Estimates, from a fitted model

# ML-estimated energy gap [electron-volts]; ML-estimated melting point [K]; ML-estimated formation enthalpy [eV/atom]; ML-estimated Debye temperature [K]
CdCu2GeSe3.5S0.5 | 1.38 1080 -0.41 236
ZnTe0.27In2Se3.73 | 1.79 1306 -0.70 206
Cd2SiSnAs4 | 0.83 1043 -0.17 246
Bi5P2Mo4CO26 | 3.07 1131 -1.86 301
Ba0.56Sr0.44Si2 | 1.20 1450 -0.46 328
In0.85Ga0.15As | 0.50 1165 -0.30 251
Ba0.5Sr1.5MnWO6 | 2.35 1992 -2.79 395
rhombohedral Y6Ru0.2Mo0.8O12 (R-3, rhombohedral) | 2.50 2214 -3.52 486
P2Hg3 | 0.66 666 0.01 138
GeBaO2 | 3.00 1366 -2.30 269
In1.7Ga0.3CuS3.5 | 1.56 1239 -0.68 269
CeGa3Se6 | 1.97 1327 -1.15 224
Cu0.01Ag0.99In3As2Se2 | 0.51 1167 -0.37 204
AgGa0.7Al0.3S2 | 2.86 1238 -0.72 258
Se2PtCl6 | 1.92 463 -0.46 140
InRuS | 0.63 1344 -0.45 299
AgScP2O7 | 4.77 1366 -2.62 453
Cu0.09Ag0.91InTe2 | 0.97 1004 -0.29 161
Al0.1Ga0.9N | 3.55 2146 -0.81 638
Ag3Co(CaN)6 | 1.05 1399 -0.63 339
CsSn0.15Ge0.85Cl3 | 3.14 586 -1.55 164
Yb4Zr(SO)4 | 2.02 1956 -2.93 317
LaNiAl3O7 | 3.76 2068 -3.15 537
In1.99Mo0.01O3 | 3.12 2130 -1.91 422
In0.4Ga0.6As0.72P0.28 | 1.29 1230 -0.39 305
RbBi4F13 | 4.54 896 -2.46 235
MgGa2SnTe6 | 0.97 923 -0.51 181
orthorhombic Sb2S0.3Se2.7 (Pnma, orthorhombic) | 1.17 830 -0.25 179
Cu(HTeO3)2 | 2.81 803 -1.06 283
monoclinic CdF2C2ClN3 (P2_1/c, monoclinic) | 4.63 502 -0.49 208
Cs0.87Rb0.13SnI3 | 1.31 700 -1.02 116
CsMgH3 | 4.31 797 -0.35 285